Estimates, from a fitted model

Each compound, then its ML-estimated band gap [eV]
Mo<sub>0.86</sub>PbW<sub>0.14</sub>O<sub>4</sub> = 3.5
Y<sub>2</sub>EuO<sub>4</sub> = 2.7
Ca2SO5 = 6.4
YRbCs2Zn2I10 = 3.5
K<sub>0.1</sub>N<sub>11</sub>Na<sub>2.9</sub>P<sub>6</sub> (P2<sub>1</sub>3) = 4.7
DyBr0.96Cl0.04O = 5.4
OTe = 2.2
Na<sub>0.05</sub>K<sub>0.95</sub>CoF<sub>3</sub> = 4.6
K4Ta3Se14 = 1.7
Li<sub>2</sub>Ge<sub>0.29</sub>Sn<sub>0.71</sub>ZnS<sub>4</sub> (I-4) = 2.9
Ba2SrAl2P4 = 1.7
BaVS<sub>6</sub>P = 1.8
Bi<sub>5</sub>Nd<sub>4</sub>S<sub>13</sub> = 1.0
Y4Se3O4 (Amm2) = 1.9
CoGaO<sub>3</sub> = 2.1
Cs<sub>3</sub>B<sub>6</sub>FO<sub>10</sub> = 6.7
C<sub>7.68</sub>F<sub>0.32</sub>H<sub>9</sub>IO<sub>2</sub> (Cmc2<sub>1</sub>) = 3.5
LiLa<sub>0.8</sub>Y<sub>0.2</sub>Ge<sub>2</sub>O<sub>6</sub> = 5.3
Ba<sub>3</sub>Bi<sub>1.85</sub>P<sub>0.15</sub>S<sub>6</sub> = 1.7
Na<sub>0.95</sub>Rb<sub>0.05</sub>C = 4.3
Ca<sub>8</sub>B<sub>5</sub>O<sub>15</sub>F = 6.6
Sb0.7Bi0.3TeI (C2/m) = 0.9
Hg<sub>4</sub>P<sub>2</sub>Cl<sub>3</sub> = 2.0
Li<sub>0.17</sub>Zn<sub>0.83</sub>Ge<sub>1.2</sub>Ga<sub>0.8</sub>N<sub>3</sub> = 3.2
Cs0.03K0.97YS2 = 4.0
Ba2CaPdWO8 = 2.0
Na0.75K0.25Rb3O2 (Ibam) = 2.8
Mg<sub>0.84</sub>Ca<sub>0.16</sub>S = 4.6
LaO<sub>6</sub>SbTi = 3.6
LiSbCdSe<sub>4</sub> = 1.7
Ca<sub>2</sub>SrAs<sub>2</sub> = 1.9
Ga0.0791Al1.8979Fe0.028Si0.995O5 = 6.2